Surrogate-model predictions for known or invented materials (not calculations)

At the ML-r²SCAN+rVV10 with HSE06 band edges level, a N dopant on a Se site in NaDySe2 (R-3m) (remark: further charges may be stable; 4f levels left out) shows an E(0/-) - E_VBM of 0.3 eV.
According to ML-r²SCAN+rVV10, Rb2SrV2O7 (P-42_1m) (temperature: 300) has an isotopically pure average lattice thermal conductivity at 300 K (r2SCAN, BTE) of 0.8 W/(m·K).